Estimates, from a fitted model

For each compound: ML-estimated lattice constant a [Å]; ML-estimated volume per atom [Å³]; ML-estimated melting point [K]
Pr₃GeN [No. 221] = 4.874 23.6 1789
Li₂InCo [No. 216] = 6.39 15.40 937
Sn₂CoIr₅B₂ [No. 127] = 7.48 13.40 1587
Ir₀.₉₃Pt₀.₀₃Cu₀.₀₁Te₁.₆₈₃Sb₀.₂₉₇S₀.₀₄Bi₀.₀₁ [No. 164] = 5.585 24.3 1315
Rb₂PdBr₄I₁.₉₅Ge₀.₀₅ [No. 139] = 8.57 34.8 659
CaAlGe [No. 191] = 4.251 22.7 1339
Al6Cd23 [Fm-3m] = 7.57 20.9 582
BaFe₂Si₂ [No. 139] = 4.066 19.41 1540
HoGaAu [No. 216] = 7.23 20.2 1523
LaPdP [No. 216] = 4.379 20.9 1706
Ir₀.₆₃Sn₀.₃₇O₂ [No. 136] = 4.566 11.14 1767
NdAl₀.₉₃Si₁.₀₇ [No. 141] = 4.232 21.1 1772
Sr₂Eu₃V₂Fe₂O₁₂ [No. 139] = 4.653 12.43 1830
Na4SC3O11 [P-3c1] = 8.32 11.98 879
KBa2Zn2F9 [R-3m] = 5.833 15.11 1113
Dy₀.₀₅Y₀.₉₅PtMg [No. 189] = 7.45 21.2 1588